Calculated results with some random noise added

[approximate HSE06] monoclinic hafnium dioxide, S at the O position adjacent to C at the O position (remark: a level of C_O–S_O may be missing): pairing energy (positive means attraction) for Fermi level at the conduction band minimum = -0.19 eV
[approximate HSE06] baddeleyite (zirconium oxide), F at an interstitial site adjacent to Si at the Zr position (remark: Si_Zr–F_i can rearrange into a lower defect; F_i can rearrange into a lower defect): pairing energy (positive means attraction) for (Si_Zr–Fᵢ)⁻ formed from Si_Zr⁰ + Fᵢ⁻ = 0.7 eV
[approximate HSE06] 4H-carborundum, C-on-Si antisite adjacent to B at the Si position: (0/-) level's depth below the conduction band minimum = 2.02 eV
[approximate HSE06] wurtzite GaN [P63mc], Cd on Ga's site next to Li on Ga's site (remark: the host may rearrange around Cd_Ga–Li_Ga(+1)): pairing energy (positive means attraction) for Fermi level at the valence band maximum = 0.86 eV